Estimates, from a fitted model

# ML-estimated elastic stiffness constant C33 [GPa]; ML-estimated Debye temperature θ_D [K]
rhombohedral CoCl3 (R-3c): 73, 249
Ba5Al2Ge9: 86, 241
Zn0.5Mg0.5F2: 162, 473
Al0.448Sc0.192In0.13Ga0.23N (P63mc): 292, 638
Na4NbI3O12: 72, 295
SiNb5P2: 310, 436
Fe0.98Mn0.02CO3 (R-3c): 129, 510
rhombohedral Sc3TaMn8 (R3m): 203, 400